Calculated results with some random noise added

Task: estimate the approximate HSE06 result for Ta substituting for Hf with the La-on-Hf substitution as its nearest neighbour in polar orthorhombic HfO2 (remark: some electrons of La_Hf–Ta_Hf(-4) may be the host's own; La_Hf–Ta_Hf(-4) may not be converged).
Answer: transition level for -3/-4 relative to the VBM 5.77 eV